Estimates from a network trained on simulations (not first-principles results)

ML-r²SCAN run on La3NpV2N8 (P-3m1) finished: spacing between the uppermost valence band and the next one of like spin = 0.192 eV
ML-r²SCAN run on RaCa2(TaO4)2 (R-3) finished: intensity of the strongest IR band = 3649 km/mol
ML-r²SCAN run on V2OPt2 (C2/m) finished: volume-specific absorption cross-section σ_abs/V of a small sphere in H₂O (700–1350 nm) = 3.74 μm²/μm³
ML-r²SCAN run on magnesium difluoride (Pnma) finished: electron Fröhlich coupling constant = 3.71